# Output of a DFT surrogate for possibly hypothetical materials

When the orthorhombic PtSi(100)/cubic GaN(110) interface is calculated with ML-r²SCAN+rVV10 (remark: this method failed a lab check), the ideal work of separation is 2.50 J/m2.

We ran ML-r²SCAN+rVV10 on the monoclinic InNbO4(110)/SiC(110) [F-43m] interface (remark: this method failed a lab check) and found that its ideal work of separation is 2.48 J/m2.

We ran ML-r²SCAN+rVV10 on Pm-3m LiTl(100) on P21/c La2SiO5(10-1), fit 2 (remark: this method failed a lab check) and found that its ideal work of separation is 0.92 J/m2.

When the L12 ThRh3(100)/cubic Si(100) interface is calculated with ML-r²SCAN+rVV10 (remark: this method failed a lab check), the ideal work of separation is 5.25 J/m2.

When the rhombohedral RbLuS2(10-14)/cubic C(110) interface is calculated with ML-r²SCAN+rVV10 (remark: this method failed a lab check), the ideal work of separation is 1.01 J/m2.

We ran ML-r²SCAN+rVV10 on the tetragonal Ag2BaGeS4(110)/cubic ThO2(110) interface (remark: this method failed a lab check) and found that its ideal work of separation is 0.92 J/m2.

When the cubic KCl(100)/rhombohedral NaNO3(0001) interface is calculated with ML-r²SCAN+rVV10 (remark: this method failed a lab check), the ideal work of separation is 0.22 J/m2.

When the cubic antiperovskite Sr3BiN(110)/rhombohedral NaErS2(10-14) interface is calculated with ML-r²SCAN+rVV10 (remark: this method failed a lab check), the ideal work of separation is 0.54 J/m2.

When I4/mmm Ba2HfS4(001) on P42/mnm SnO2(110), fit 3 is calculated with ML-r²SCAN+rVV10 (remark: this method failed a lab check), the ideal work of separation is 0.95 J/m2.

We ran ML-r²SCAN+rVV10 on the rhombohedral Al6Ge5(10-11)/trigonal GeO2(10-10) interface (remark: this method failed a lab check) and found that its ideal work of separation is 2.82 J/m2.

We ran ML-r²SCAN+rVV10 on the monoclinic Ca3V2O8(100)/tetragonal SrO2(001) interface (remark: this method failed a lab check) and found that its ideal work of separation is 0.66 J/m2.

We ran ML-r²SCAN+rVV10 on the orthorhombic BaZnF4(010)/cubic Cs2SnCl6(110) interface (remark: this method failed a lab check) and found that its ideal work of separation is 0.31 J/m2.

When Fm-3m Al(100) on C2/m SrBi2O4(100) is calculated with ML-r²SCAN+rVV10 (remark: this method failed a lab check), the ideal work of separation is 0.53 J/m2.

We ran ML-r²SCAN+rVV10 on the hexagonal YSi2(10-10)/cubic Ge(110) interface, fit 2 (remark: this method failed a lab check) and found that its ideal work of separation is 1.54 J/m2.

When the tetragonal BiOI(001)/tetragonal CaO2(001) interface is calculated with ML-r²SCAN+rVV10 (remark: this method failed a lab check), the ideal work of separation is 0.28 J/m2.

We ran ML-r²SCAN+rVV10 on the α-W(100)/rhombohedral Bi2Te2S(0001) interface (remark: this method failed a lab check) and found that its ideal work of separation is 2.34 J/m2.

We ran ML-r²SCAN+rVV10 on Fm-3m Rh(100) on I-4 BAsO4(100) (remark: this method failed a lab check) and found that its ideal work of separation is 1.03 J/m2.

When the tetragonal TaO2(100)/monoclinic Te2O5(001) interface is calculated with ML-r²SCAN+rVV10 (remark: this method failed a lab check), the ideal work of separation is 2.32 J/m2.

When the α-Al(110)/cubic GaAs(110) interface, fit 3 is calculated with ML-r²SCAN+rVV10 (remark: this method failed a lab check), the ideal work of separation is 1.07 J/m2.

We ran ML-r²SCAN+rVV10 on the face-centered cubic Pt(100)/rhombohedral LaAlO3(01-12) interface (remark: this method failed a lab check) and found that its ideal work of separation is 1.61 J/m2.

We ran ML-r²SCAN+rVV10 on the orthorhombic Ba2ZnAs2(110)/tetragonal FePt(101) interface (remark: this method failed a lab check) and found that its ideal work of separation is 1.39 J/m2.

When the cubic PtAl(110)/orthorhombic CsO(011) interface is calculated with ML-r²SCAN+rVV10 (remark: this method failed a lab check), the ideal work of separation is 0.54 J/m2.

When F-43m CdS(111)A on F-43m BeTe(110) is calculated with ML-r²SCAN+rVV10 (remark: this method failed a lab check), the ideal work of separation is 0.58 J/m2.

When the tetragonal Zr2Ni(110)/monoclinic ScAl3N4(010) [wurtzite (11-20)] interface is calculated with ML-r²SCAN+rVV10 (remark: this method failed a lab check), the ideal work of separation is 2.66 J/m2.

When Fm-3m Co(111) on R3c BaB2O4(11-20) is calculated with ML-r²SCAN+rVV10 (remark: this method failed a lab check), the ideal work of separation is 0.78 J/m2.

We ran ML-r²SCAN+rVV10 on R-3m GeSb2Te4(0001) on Pnma Ni2Si(001) (remark: this method failed a lab check) and found that its ideal work of separation is 1.38 J/m2.

We ran ML-r²SCAN+rVV10 on the tetragonal Ta2Ni(101)/cubic YIr2(110) interface (remark: this method failed a lab check) and found that its ideal work of separation is 5.50 J/m2.

When the cubic ZnSe(110)/cubic BaS(100) interface is calculated with ML-r²SCAN+rVV10 (remark: this method failed a lab check), the ideal work of separation is 0.39 J/m2.

We ran ML-r²SCAN+rVV10 on the CsCl-type ErMg(100)/rhombohedral Bi2GeTe4(0001) interface (remark: this method failed a lab check) and found that its ideal work of separation is 2.62 J/m2.

When the hexagonal ZnO(10-10)/tetragonal TlInTe2(100) interface is calculated with ML-r²SCAN+rVV10 (remark: this method failed a lab check), the ideal work of separation is 0.57 J/m2.

We ran ML-r²SCAN+rVV10 on the face-centered cubic Rh(100)/hexagonal CdSe(11-20) interface (remark: this method failed a lab check) and found that its ideal work of separation is 2.11 J/m2.

We ran ML-r²SCAN+rVV10 on Fm-3m LaH2(110) on I4/m Zr5Te4(100) (remark: this method failed a lab check) and found that its ideal work of separation is 0.84 J/m2.